Estimated by a model fitted to DFT

[ML-estimated r²SCAN+rVV10] Fm-3m ThN(111) on C2/m Al2O3(100) (remark: this method failed a lab check: work of separation): work of separation = 0.95 J/m²
[ML-estimated r²SCAN+rVV10] Fd-3m Y2Ti2O7(110) on I41/a ZrGeO4(001): work of separation = 0.85 J/m²